amorphous Bi₀.₆₆Ga₀.₂₈Pb₀.₀₆Ox by ML-r2SCAN+rVV10 (remark: a learned potential made the glass) → Young's modulus (Y) 46.3 GPa
β-Al0.25In0.5Ga1.25O3/β-In0.25Ga1.75O3 on β-AlGaO3(−201) by an ML model of a dielectric-dependent hybrid+SOC (remark: this method failed a lab check) → CBO (β-In₀.₂₅Ga₁.₇₅O₃ − β-Al₀.₂₅In₀.₅Ga₁.₂₅O₃) 0.04 eV
hexagonal Y₃MnPt₂Sn₃ in P6̄2m by ML-PBEsol+SOC → electron-phonon resistivity at 300 K 56 μΩ cm
trigonal Ta₂SbSe₂ in P3̄m1, neutral tantalum-site vacancy, in the tantalum-rich limit by ML-r2SCAN+rVV10 → formation energy 1.26 eV